CaZn₂SnO₆ [Pnma, no. 62], neutral vacant zinc site (Va_Zn), Zn-rich by ML-r2SCAN+U => formation energy 5.65 eV
Sr₂SiSb₄Pt₃ [Cmcm, no. 63], neutral vacant strontium site (Va_Sr), Sr-rich by ML-r²SCAN => formation energy 3.31 eV
CdAlF₅ [Cmcm, no. 63], neutral vacant cadmium site (Va_Cd), Cd-rich by ML-r2SCAN+U => formation energy 10.02 eV
Cd2ZnSe3 [P42/mmc], neutral Se vacancy, Se-rich by ML-r2SCAN+rVV10 => formation energy 2.73 eV
Y₅AgZnP [Fmmm, no. 69], neutral vacant phosphorus site (Va_P), P-rich by ML-r²SCAN => formation energy 4.33 eV
LaCoGe₄ [Pmma, no. 51], neutral vacant cobalt site (Va_Co), Co-rich by ML-r²SCAN => formation energy 1.29 eV
Na7O2(PO4) [P21], neutral O vacancy, O-rich by ML-r²SCAN => formation energy 4.68 eV
LiBaAgS2 [I-4m2], neutral S vacancy, S-rich by ML-r2SCAN+rVV10 => formation energy 3.02 eV
Hf₂TlN [P6₃/mmc, no. 194], neutral vacant nitrogen site (Va_N), N-rich by ML-r²SCAN => formation energy 4.22 eV
BaZrO3 [R-3c], neutral Zr vacancy, Zr-rich by ML-r2SCAN+U => formation energy 15.89 eV
Re₆Ge₅ [C2/m, no. 12], neutral vacant rhenium site (Va_Re), Re-rich by ML-r²SCAN => formation energy 0.69 eV
CuSe [Pnma, no. 62], neutral vacant selenium site (Va_Se), Se-rich by ML-r2SCAN+rVV10 => formation energy 1.50 eV
MnGa₂Ni₂Ge₃ [P2₁3, no. 198], neutral vacant manganese site (Va_Mn), Mn-rich by ML-r²SCAN => formation energy 0.53 eV
BGO (Bi₄Ge₃O₁₂), neutral vacant germanium site (Va_Ge), Ge-rich by ML-r²SCAN => formation energy 8.71 eV
CdInAlS4 [I-4], neutral In vacancy, In-rich by ML-r²SCAN => formation energy 5.21 eV
CuGaSnS₄ [Imma, no. 74], neutral vacant sulfur site (Va_S), S-rich by ML-r2SCAN+rVV10 => formation energy 2.05 eV